{"formula": "Sc5Al2GaPd2", "sg": "C2/m", "xc": "ML-r²SCAN", "bulk modulus [GPa]": 92}
{"formula": "SrMgZn2Ga", "sg": "Imm2", "xc": "ML-r²SCAN", "bulk modulus [GPa]": 49.2}
{"formula": "KSc7Te14Rh", "sg": "C2/m, No. 12", "xc": "ML-r²SCAN", "bulk modulus [GPa]": 21.9}
{"formula": "sodium trihydrogen selenite (NaH3Se2O6)", "sg": "P2_1/c, No. 14", "xc": "ML-r²SCAN", "bulk modulus [GPa]": 23.6}
{"formula": "La2Zn2N3", "sg": "Pmna, No. 53", "xc": "ML-r²SCAN", "bulk modulus [GPa]": 126}
{"formula": "Cs2MgSiO4", "sg": "I-4, No. 82", "xc": "ML-r²SCAN", "bulk modulus [GPa]": 61}
{"formula": "Ni3S", "sg": "I-4, No. 82", "xc": "ML-r²SCAN", "bulk modulus [GPa]": 174}
{"formula": "In5Cu18Te8", "sg": "I4mm, No. 107", "xc": "ML-LDA", "bulk modulus [GPa]": 65}